{"compound": "orthorhombic Sb2S3 (100) with a rhombohedral Sr3P2O8 (0001) overlayer", "method": "ML-r2SCAN+rVV10 with HSE06 band edges", "valence offset (film less substrate) [eV]": -0.36}
{"compound": "cubic KZnF3 (100) with a post-perovskite CaPtO3 (010) overlayer", "method": "ML-r2SCAN+rVV10 with HSE06 band edges", "valence offset (film less substrate) [eV]": 2.55}
{"compound": "I4/mmm Bi2O2Se(112) on I41/a CaWO4(101)", "method": "ML-r2SCAN+rVV10 with HSE06 band edges", "valence offset (film less substrate) [eV]": 2.37}
{"compound": "orthorhombic CuSbS2 (001) with a fergusonite PrNbO4 (110) overlayer", "method": "ML-r2SCAN+rVV10 with HSE06 band edges", "remark": "4f levels left out", "valence offset (film less substrate) [eV]": -1.56}
{"compound": "orthorhombic PbZrO3 (100) with a double perovskite Ca3WO6 (10-1) overlayer, fit 2", "method": "ML-r2SCAN+rVV10 with HSE06 band edges", "valence offset (film less substrate) [eV]": -1.84}
{"compound": "Cmce P(010) on Fm-3m NaCl(100)", "method": "ML-r2SCAN+rVV10 with HSE06 band edges", "valence offset (film less substrate) [eV]": 2.93}
{"compound": "rhombohedral NdAlO3 (10-14) with a monoclinic Y2Si2O7 (110) overlayer", "method": "ML-r2SCAN+rVV10 with HSE06 band edges", "remark": "4f levels left out", "valence offset (film less substrate) [eV]": -0.34}
{"compound": "orthorhombic RuSb2 (110) with an orthorhombic BaPdS2 (010) overlayer, fit 2", "method": "ML-r2SCAN+rVV10 with HSE06 band edges", "valence offset (film less substrate) [eV]": -0.43}
{"compound": "monoclinic TaON (111) with a trigonal CaO2H2 (0001) overlayer", "method": "ML-r2SCAN+rVV10 with HSE06 band edges", "valence offset (film less substrate) [eV]": -0.48}
{"compound": "tetragonal CuAlSe2 (110) with a cubic RuSi (110) overlayer, fit 2", "method": "ML-r2SCAN+rVV10 with HSE06 band edges", "valence offset (film less substrate) [eV]": 0.94}
{"compound": "tetragonal Ga2AsP (100) [zincblende (110)] with a cubic RuGe (110) overlayer", "method": "ML-r2SCAN+rVV10 with HSE06 band edges", "valence offset (film less substrate) [eV]": 0.59}
{"compound": "tetragonal InGaSb2 (112) [zincblende (110)] with a rhombohedral TlBiTe2 (10-14) overlayer", "method": "ML-r2SCAN+rVV10 with HSE06 band edges", "valence offset (film less substrate) [eV]": -0.47}
{"compound": "La3NbO7 (010) [Cmcm] with a rhombohedral CdCN2 (01-12) overlayer", "method": "ML-r2SCAN+rVV10 with HSE06 band edges", "valence offset (film less substrate) [eV]": 0.64}
{"compound": "I-42d ZnGeP2(110) on R-3m Ba2NF(0001)", "method": "ML-r2SCAN+rVV10 with HSE06 band edges", "valence offset (film less substrate) [eV]": -0.30}
{"compound": "orthorhombic perovskite NaMgF3 (001) with a rhombohedral RbHoO2 (10-14) overlayer", "method": "ML-r2SCAN+rVV10 with HSE06 band edges", "remark": "4f levels left out", "valence offset (film less substrate) [eV]": 4.10}
{"compound": "foordite SnNb2O6 (100) with a cubic CoAl2O4 (110) overlayer", "method": "ML-r2SCAN+rVV10 with HSE06 band edges", "valence offset (film less substrate) [eV]": -0.90}